Compound & Symmetry & Functional & Plasma frequency [eV] \\
\hline
Sr2Th3Ga2CuPd7 & R-3 & ML-r²SCAN & 2.71 \\
Ba3Sr2In5Ga5Cu3Ag2 & P1, triclinic & ML-r²SCAN & 3.31 \\
Ag3AuB & R-3m & ML-r²SCAN & 5.39 \\
HfTiSbAs & P-6m2 & ML-r²SCAN & 2.21 \\